Estimates, from a fitted model

For each compound: ML-estimated fundamental gap [eV]; ML-estimated thermal conductivity λ [W/(m K)]; ML-estimated volume per atom V₀ [Å³/atom]; ML-estimated Debye temperature [K]
BaMnGe2O6: 3.19 2.38 14.18 373
LiNd3(ClO2)2: 5.07 2.23 16.55 330
Tl2FeSi3Se8: 1.69 0.79 26.3 171
Ni0.17In0.83TaO4: 4.30 4.00 11.84 441
SnInBiO4: 2.39 2.05 14.86 305
Sr3Gd2(AsO4)4: 4.89 1.88 13.99 368
Sm2Sb2Bi4Cl2O11: 2.09 1.23 16.71 276
ZrHgSe3: 1.06 0.88 25.4 176
In0.8Al0.2N: 1.63 22.6 14.23 438
CsNdZn0.96Cd0.04Te3: 1.78 0.72 36.8 147
K3AsS11F2: 2.54 0.93 24.9 206
Ga6Si10Sn: 0.83 18.3 19.33 380
PRuO4: 1.49 9.2 11.18 498
Zn0.47Ga0.3P0.53S0.7: 1.88 3.18 19.70 336
BrCrSe: 1.33 3.70 23.5 213
LuCrO2.7Se0.3: 2.14 2.76 11.91 417